crystal	symmetry	system	theory	remark	result
amorphous Si82Y18 oxynitride with 54% N	-	-	ML-DFT-r2SCAN	a learned potential made the glass	static dielectric constant 9
MgLaGe	#62	(201) surface	ML-DFT-r2SCAN	-	surface energy 0.9 J/m²